Estimated by a model fitted to DFT

Crystal	Method	Ideal work of separation (W_sep) [J/m²]
Nb3Si2(100) (P4/mbm) deposited on PaIr3(111) (Pm-3m)	ML-r2SCAN+rVV10	4.2
SiO2(101) (P41212) deposited on InOF(100) (Fddd)	ML-r2SCAN+rVV10	2.5